Surrogate-model predictions

## rutile SnO₂, vacancy–C defect pair (V_O–Cᵢ)
surrogate HSE06 results
remark: shallow levels aren't counted
(+2/+1) double donor level below the conduction band: 0.39 eV

## bixbyite In₂O₃ [Ia3̄], interstitial H (Hᵢ) diffusion, q=-1
ML-estimated r2SCAN results
migration barrier: 1.45 eV

## molybdenite (MoS₂) [P6₃/mmc], Ga–Ta defect pair (Ga_Mo–Ta_Mo)
surrogate HSE06 results
E_b (Fermi energy at mid-gap, energy cost of separating the pair): -0.59 eV

## α-Al2O3 [R-3c], Cu on Al's site next to F on O's site
ML-HSE06 results
E_b ((Cu_Al-F_O)⁻³ formed from Cu_Al⁻² + F_O⁻¹, energy cost of separating the pair): 0.83 eV